Surrogate-model predictions for known or invented materials:

We ran ML-DD-RSH-CAM with spin-orbit coupling on Tl<sub>3</sub>HgCdAs<sub>3</sub>Se<sub>14</sub> (space group C2/c) and found that its estimated band gap is 1.77 eV.

We ran ML-HSE06 on F vacancy in YNbF6 (space group R3) (remark: further charges may be stable) and found that its transition level above valence band (0/-1) is 2.39 eV.